Surrogate-model predictions

Compound; Space group; Case; Method; Remark; Result
monoclinic HfO2; -; complex of a native oxygen interstitial and the hafnium vacancy (O(i)–V(Hf)); ML-estimated DFT-HSE06; shallow levels aren't counted; transition level below conduction band (+1/0) 4.63 eV
HfSiO4; No. 141; complex of a magnesium-for-hafnium substitution and a silver-for-silicon substitution (Mg(Hf)–Ag(Si)); surrogate DFT-HSE06; shallow levels aren't counted; transition level below conduction band (-1/-2) 5.84 eV
alpha-quartz SiO2; P3221; C on Si's site next to interstitial Li; ML-DFT-HSE06; shallow levels aren't counted; transition level below conduction band (+1/0) 2.01 eV